- rhombohedral Zr25Mo6N20 (R-3m, No. 166): ML-r2SCAN meta-GGA interband contribution to ε_2 at 5 eV 7.6
- triclinic Mg14Zn7P14Ru35Rh (P1, No. 1): ML-r2SCAN meta-GGA interband contribution to ε_2 at 5 eV 8.2
- ReSi22 (Fd-3m): ML-r2SCAN meta-GGA interband contribution to ε_2 at 5 eV 17
- cubic LaCoRh (P4332, No. 212): ML-r2SCAN meta-GGA interband contribution to ε_2 at 5 eV 9
- orthorhombic Y3Eu4Tc4 (Immm, No. 71): ML-r2SCAN meta-GGA interband contribution to ε_2 at 5 eV 5.7
- SrYAl (Pnma): ML-r2SCAN meta-GGA interband contribution to ε_2 at 5 eV 4.1
- orthorhombic Nb8Ni2Al (Imm2, No. 44): ML-r2SCAN meta-GGA interband contribution to ε_2 at 5 eV 12
- monoclinic Hf4GaTe5 (C2/m, No. 12): ML-r2SCAN+rVV10 interband contribution to ε_2 at 5 eV 10
- Zr10Ta3V5Co10 (P4/mmm): ML-r2SCAN meta-GGA interband contribution to ε_2 at 5 eV 10
- tetragonal ScHfIrNb (P4mm, No. 99): ML-r2SCAN meta-GGA interband contribution to ε_2 at 5 eV 13
- trigonal Ta4Al2CoNi3Ir6 (P-3, No. 147): ML-r2SCAN meta-GGA interband contribution to ε_2 at 5 eV 13
- PdCoAl11 (C2/m): ML-r2SCAN meta-GGA interband contribution to ε_2 at 5 eV 5.7
- orthorhombic Y10Zr5Sc2Cu3 (Pnma, No. 62): ML-r2SCAN meta-GGA interband contribution to ε_2 at 5 eV 5.2
- Pd2PtS4 (Imma): ML-r2SCAN meta-GGA interband contribution to ε_2 at 5 eV 4.7
- tetragonal Ca2Pt4Zn3In (P-4m2, No. 115): ML-r2SCAN meta-GGA interband contribution to ε_2 at 5 eV 4.7
- orthorhombic Sr3In4Ge4 (Immm, No. 71): ML-r2SCAN meta-GGA interband contribution to ε_2 at 5 eV 4.8